Calculated results with some random noise added

Compound, Symmetry, System, Functional, Remark, Result
HfZrO4, Pc, "W-on-Hf substitution and Y occupying one Zr site on neighbouring sites, an ordered alloy", approximate HSE06, -, position of the -1/-2 level above the VBM 5.76 eV
m-HfO2, -, Ca on Hf's site next to S on O's site, approximate HSE06, -, Fermi-level-dependent binding energy at mid-gap 0.23 eV
hexagonal GaN, -, nearest-neighbor pair of S at a N site and O at a N site, approximate HSE06, -, complex binding energy for total charge 0 -0.39 eV
Al2O3, C2/m, "migration of interstitial Hf, θ-phase, charge +4", approximate r2SCAN, "The lowest form distorts the whole of the smaller supercell, so paths through it had only the larger one's lighter search; In r2SCAN a form with the displaced host atom further from the guest, or the host further rearranged, lies up to 0.3 eV below the lowest compact form", migration energy (along [0 1 0]) 1.96 eV
β-Ga2O3, -, F on O's site next to S on O's site, approximate HSE06, the host may rearrange around F_O–S_O(+5); F_O–S_O(+5) may not be converged, transition level for +5/+3 relative to the VBM 0.74 eV